tetragonal SrAl₂C₂ (#140)
functional: ML-r2SCAN
electron Frohlich coupling: 0.73

Rb2AuTe2 (Immm)
functional: ML-r2SCAN+rVV10 and r2SCAN
electron Frohlich coupling: 1.65